Surrogate-model predictions

cubic Ba3SnO(110) deposited on cubic PrN(100) by ML-estimated r2SCAN+rVV10 (remark: this method failed a lab check: work of separation) => work of separation 0.5 J m-2
cubic Ta(110) deposited on rhombohedral SrSn2As2(0001) by ML-estimated r2SCAN+rVV10 => work of separation 1.7 J m-2
hexagonal ZrNi3(10-10) deposited on cubic Na(100) by ML-estimated r2SCAN+rVV10 => work of separation 1.4 J m-2
cubic LuIr2(100) deposited on cubic YPt2(110) by ML-estimated r2SCAN+rVV10 => work of separation 3.5 J m-2
cubic CeO2(110) deposited on orthorhombic HfGeTe4(010) by ML-estimated r2SCAN+rVV10 => work of separation 0.4 J m-2
Pnnm In4Se3(010) on Cmc21 Ag2GeS3(010) by ML-estimated r2SCAN+rVV10 => work of separation 0.3 J m-2
Mo(110)/corundum-type In2O3(11−20) stack by ML-estimated r2SCAN+rVV10 (remark: this method failed a lab check: a work of adhesion's change between two substrates) => work of separation 3.1 J m-2
Pm-3m LaAlO3(110) on P21/c LaTaO4(001) by ML-estimated r2SCAN+rVV10 => work of separation 2 J m-2